Surrogate-model predictions

ML-predicted HSE06 gives one F atom in an interstitial position paired with Sb on the Si sublattice at nearest-neighbour distance in SiGe, ordered as zinc blende (the real alloy is random) a binding energy (positive if they attract) (Sb_Si(+1) + F_i(+1) → Sb_Si–F_i(+2)) of -0.32 eV.

ML-estimated HSE06 gives substitutional P on the Si sublattice paired with interstitial Cr in silicon a binding energy (positive if they attract) (between neutral defects) of 0.16 eV.